Calculated results with some random noise added

- LiTaO3 (space group R3c), Au migration by the interstitial mechanism, rhombohedral, charge +3: approximate DFT-r2SCAN migration energy (E_m) for three-dimensional transport 1.56 eV
- zincblende boron arsenide (space group F4̄3m), migration of the Mg interstitial, doubly positive: approximate DFT-r2SCAN migration energy (E_m) for three-dimensional transport 2.25 eV
- HfO2 (space group P21/c), Si migration by the vacancy mechanism, monoclinic, on Hf's site, paired with a vacancy of Hf, charge -4: approximate DFT-HSE06 migration energy along [1 1̄ 1̄] 4.9 eV
- 4H-silicon carbide (space group P6₃mc), migration of the Cr interstitial, net charge 0: approximate DFT-r2SCAN (remark: At the highest saddle the closed shell isn't the lowest electronic state; If the spin changes on the way, to 2 unpaired electrons, the barrier in r2SCAN in the smaller cell could be as low as 3.01 eV; If the spin changes on the way, to 4 unpaired electrons, the barrier in r2SCAN could be as low as 2.60 eV; If the spin changes on the way, to 4 unpaired electrons, the barrier in HSE06 could be as low as 2.50 eV) E_m in the (0 0 1) plane 3.28 eV
- InP (space group F-43m), He migration by the interstitial mechanism, zinc-blende, charge 0: approximate DFT-r2SCAN migration energy (E_m) for three-dimensional transport 0.44 eV
- ZrSiO4 (space group I41/amd), S migration by the interstitial mechanism, zircon-type, charge -2: approximate DFT-r2SCAN (remark: In r2SCAN a form with the displaced host atom further from the guest, or the host further rearranged, lies up to 0.7 eV below the lowest compact form) migration energy along [0 0 1] 0.79 eV
- wurtzite zinc(II) oxide (space group P6₃mc), migration of the Cu interstitial, singly positive: approximate DFT-r2SCAN E_m in the (0 0 1) plane 0.34 eV
- rhombohedral lanthanum aluminum oxide (space group R3̄c), migration of the Hf interstitial, doubly positive, unpaired electrons: 2: approximate DFT-r2SCAN (remark: In HSE06 the form with 0 unpaired electrons is 0.05 eV lower, and its own barrier is 2.66 eV) migration energy (E_m) for three-dimensional transport 2.27 eV